Surrogate-model predictions

We ran ML-estimated r2SCAN+rVV10 on Na (110)/zircon-structured HfSiO$_{4}$ (100) (remark: this method failed a lab check: a work of adhesion's change between two substrates) and found that its interface separation energy is 0.68 J m⁻². When cubic V (110) on a tetragonal Pd$_{4}$Se (100) substrate is calculated with ML-estimated r2SCAN+rVV10, the work of separation per unit area is 4.87 J m⁻². When Cu (111)/HfO$_{2}$ (001) (baddeleyite type) is calculated with ML-estimated r2SCAN+rVV10 (remark: this method failed a lab check: a work of adhesion's change between two substrates), the interface separation energy is 1.07 J m⁻². When hexagonal MgTe (10$\bar{1}$0) on an orthorhombic Cs$_{2}$P$_{3}$ (001) substrate is calculated with ML-estimated r2SCAN+rVV10, the work of separation per unit area is 0.22 J m⁻². When Cd(0001) on BiOCl(001) (matlockite structure) is calculated with ML-estimated r2SCAN+rVV10 (remark: this method failed a lab check: a work of adhesion's change between two substrates), the interface separation energy is 0.36 J m⁻². We ran ML-estimated r2SCAN+rVV10 on cubic Co$_{2}$MnSi (110) on a tetragonal CuAlSe$_{2}$ (110) substrate (remark: this method failed a lab check: work of separation) and found that its work of separation per unit area is 1.65 J m⁻². When cubic MgRh$_{2}$O$_{4}$ (111) on a hexagonal Ba$_{4}$Ta$_{2}$O$_{9}$ (0001) substrate is calculated with ML-estimated r2SCAN+rVV10, the work of separation per unit area is 1.87 J m⁻². We ran ML-estimated r2SCAN+rVV10 on cubic ZnS (100) on a cubic ZnTe (100) substrate and found that its work of separation per unit area is 0.8 J m⁻². We ran ML-estimated r2SCAN+rVV10 on tetragonal CuAu (001) on a cubic SrTl (100) substrate and found that its work of separation per unit area is 2.51 J m⁻². When orthorhombic Ni$_{2}$Si (001) on a rhombohedral MgCN$_{2}$ (11$\bar{2}$0) substrate is calculated with ML-estimated r2SCAN+rVV10 (remark: this method failed a lab check: work of separation), the work of separation per unit area is 0.99 J m⁻². We ran ML-estimated r2SCAN+rVV10 on F-43m CdSe(100) on I-42d AgAlSe2(101) and found that its work of separation per unit area is 0.87 J m⁻². We ran ML-estimated r2SCAN+rVV10 on Fm-3m Be2C(111) on P-3m1 MgBe2N2(0001) and found that its work of separation per unit area is 3.3 J m⁻². When P63/mmc Ta3AlC2(0001) on Pnma LaFeO3(100) is calculated with ML-estimated r2SCAN+rVV10 (remark: this method failed a lab check: work of separation), the work of separation per unit area is 2.52 J m⁻². When tetragonal Cu$_{2}$CdSnTe$_{4}$ (001) on a tetragonal BaO$_{2}$ (001) substrate is calculated with ML-estimated r2SCAN+rVV10, the work of separation per unit area is 0.38 J m⁻². When hexagonal Ta$_{4}$AlC$_{3}$ (0001) on a tetragonal Ni$_{2}$B (110) substrate is calculated with ML-estimated r2SCAN+rVV10, the work of separation per unit area is 5.03 J m⁻². When Bi(0001) on MgB2(10−11) (aluminium diboride structure) is calculated with ML-estimated r2SCAN+rVV10 (remark: this method has passed no lab check, and failed one on pairs that react), the interface separation energy is 0.93 J m⁻². When cubic Ir (110) on an orthorhombic LaRh (010) substrate is calculated with ML-estimated r2SCAN+rVV10, the work of separation per unit area is 4.06 J m⁻². When hexagonal Mo$_{2}$GaC (0001) on an orthorhombic PtSi (011) substrate is calculated with ML-estimated r2SCAN+rVV10, the work of separation per unit area is 3.94 J m⁻². We ran ML-estimated r2SCAN+rVV10 on tetragonal ZnGa$_{2}$Te$_{4}$ (001) on an orthorhombic FeAs$_{2}$ (101) substrate and found that its work of separation per unit area is 1.21 J m⁻². When Ti (0001)/O-terminated delafossite-structured PtCoO$_{2}$ (0001) is calculated with ML-estimated r2SCAN+rVV10 (remark: this method has passed no lab check, and failed one on pairs that react), the interface separation energy is 6.8 J m⁻². When Im-3m Mo(100) on P4/mbm KAlF4(001) is calculated with ML-estimated r2SCAN+rVV10 (remark: this method failed a lab check: work of separation), the work of separation per unit area is 0.15 J m⁻². When Li (110)/M′-fergusonite-structured YTaO$_{4}$ ($\bar{1}$11) is calculated with ML-estimated r2SCAN+rVV10 (remark: this method failed a lab check: a work of adhesion's change between two substrates), the interface separation energy is 1.2 J m⁻². We ran ML-estimated r2SCAN+rVV10 on rhombohedral Bi$_{4}$Se$_{3}$ (0001) on an orthorhombic V$_{6}$Si$_{5}$ (110) substrate and found that its work of separation per unit area is 1.91 J m⁻². When Fm-3m ErSb(100) on Pm-3m Sc3InN(100) is calculated with ML-estimated r2SCAN+rVV10, the work of separation per unit area is 2.51 J m⁻².